| Compound | Space group | Theory | Estimated band gap [eV] |
|---|---|---|---|
| Mo₇N₃₂NiReV₂₃ | Cm | ML-r2SCANh | 0.32 |
| O₁₁PbSb₄ | Ibam | ML-r2SCANh | 3.24 |
| Au₈Mg₂Sn | Immm | ML-r²SCAN | 0.00 |
| Hg₂Mg₃Te₅ | R3̄ | ML-r2SCAN+rVV10 | 1.13 |